| Compound | Space group | System | Theory | Adsorption energy E_ads of OH calculated with the HSE06 hybrid functional [eV] |
|---|---|---|---|---|
| La8CuMo7O28 | P21 | (110) surface | an ML model of the study of adsorption in HSE06 (starting from r2SCAN's structures) | -1.1 |